1. Al0.4375Ga0.5625As/Al0.25Ga0.75As0.875P0.125 on In0.125Ga0.875P(001): ML-HSE06 + spin-orbit coupling (remark: this method failed a lab check) CBM of Al0.25Ga0.75As0.875P0.125 relative to Al0.4375Ga0.5625As 0.06 eV
2. GaSb0.9375As0.0625–Ga0.5625Al0.4375Sb heterointerface, (001) orientation, at the in-plane lattice constant of GaSb: ML-HSE06 + spin-orbit coupling (remark: this method failed a lab check) CBM of Al0.4375Ga0.5625Sb relative to GaAs0.0625Sb0.9375 0.45 eV
3. In0.375Ga0.625As/In0.0625Al0.9375As on InP(001): ML-HSE06 + spin-orbit coupling (remark: this method failed a lab check) CBM of In0.0625Al0.9375As relative to In0.375Ga0.625As 0.65 eV
4. ZnTe0.5Se0.5–GaAs heterointerface, (001) orientation, at the in-plane lattice constant of GaAs: ML-HSE06 + spin-orbit coupling (remark: this method failed a lab check) CBM of GaAs relative to ZnSe0.5Te0.5 -0.46 eV